Estimated by a model fitted to DFT

compound  functional  remark  result
Aem2 Ta3S2(010) with a P42/mnm molybdenum dioxide (101) overlayer  estimated r2SCAN+rVV10  -  separation work 0.71 J m⁻²
R-3m RbSmO2(10-14) with an I-42d copper aluminum diselenide (110) overlayer  estimated r2SCAN+rVV10  -  separation work 0.9 J m⁻²
iridium(111)/B-terminated yttrium diboride (0001) (aluminium diboride type) interface  estimated r2SCAN+rVV10  this method has passed no lab check, and failed one on pairs that react  ideal work of separation (W_sep) 5.51 J m⁻²
iron(110)/vanadium monoboride (101) (CrB type) interface  estimated r2SCAN+rVV10  this method has passed no lab check, and failed one on pairs that react  ideal work of separation (W_sep) 4.9 J m⁻²
P-6m2 tantalum nitride (11-20) with a Fm-3m rhodium(110) overlayer  estimated r2SCAN+rVV10  -  separation work 4.19 J m⁻²
Pnma tin selenide (100) with a P63/mmc ruthenium(10-10) overlayer  estimated r2SCAN+rVV10  this method failed a lab check: work of separation  separation work 2.24 J m⁻²
I4/mmm TiGa3(112) with a Cmmm Nb5B6(010) overlayer  estimated r2SCAN+rVV10  -  separation work 3.79 J m⁻²
copper(001)/barium tungstate (101) (scheelite type) interface  estimated r2SCAN+rVV10  this method failed a lab check: a work of adhesion's change between two substrates  ideal work of separation (W_sep) 0.57 J m⁻²
P-3m1 zirconium ditelluride (0001) with a P63/mmc PtSn(10-11) overlayer  estimated r2SCAN+rVV10  -  separation work 0.96 J m⁻²
I-42d ZnSnAs2(110) on Fm-3m RbF(100)  estimated r2SCAN+rVV10  -  separation work 0.21 J m⁻²
iridium(111)/dinickel silicide (101) (Co2Si type) interface  estimated r2SCAN+rVV10  this method has passed no lab check, and failed one on pairs that react  ideal work of separation (W_sep) 4.64 J m⁻²
Pnma hafnium monosilicide (001) with a P63/mmc titanium silicon carbide (0001) overlayer  estimated r2SCAN+rVV10  -  separation work 3.53 J m⁻²
Im-3m iron(110) with an I4/mcm Zr2Ni(101) overlayer  estimated r2SCAN+rVV10  -  separation work 3.88 J m⁻²
Pnma dinickel germanide (001) with a R-3m antimony(0001) overlayer  estimated r2SCAN+rVV10  -  separation work 1.67 J m⁻²
cobalt(0001)/vanadium nitride (110) (rock salt type) interface  estimated r2SCAN+rVV10  this method has passed no lab check, and failed one on pairs that react  ideal work of separation (W_sep) 3.73 J m⁻²
ruthenium aluminide (110)/silica(001) (α-cristobalite structure) interface  estimated r2SCAN+rVV10  this method failed a lab check: a work of adhesion's change between two substrates  ideal work of separation (W_sep) 1.9 J m⁻²
strontium(111)/titanium monosilicide (210) (FeB type) interface  estimated r2SCAN+rVV10  this method has passed no lab check, and failed one on pairs that react  ideal work of separation (W_sep) 1.66 J m⁻²
Sb(0001) on LiGaO2(100) (β-NaFeO2 structure)  estimated r2SCAN+rVV10  this method failed a lab check: a work of adhesion's change between two substrates  ideal work of separation (W_sep) 0.73 J m⁻²
Fm-3m lithium iodide (111) with a Fddd indium oxyfluoride (011) overlayer  estimated r2SCAN+rVV10  -  separation work 0.62 J m⁻²
P63/mmc Mo2GaC(0001) with a Pm-3m VRh3(111) overlayer  estimated r2SCAN+rVV10  -  separation work 5.48 J m⁻²
yttrium(0001)/W-terminated ditungsten boride (001) (CuAl2 type) interface  estimated r2SCAN+rVV10  this method has passed no lab check, and failed one on pairs that react  ideal work of separation (W_sep) 3.62 J m⁻²
P63/mmc Ti2AlN(0001) on I4/mmm Na3PaF8(110)  estimated r2SCAN+rVV10  this method failed a lab check: work of separation  separation work 1.39 J m⁻²
Pnma calcium titanate (001) with a R-3 antimony triiodide (01-12) overlayer  estimated r2SCAN+rVV10  -  separation work 0.39 J m⁻²
P6/mmm YSi2(10-10) on Fm-3m Al(111)  estimated r2SCAN+rVV10  -  separation work 1.56 J m⁻²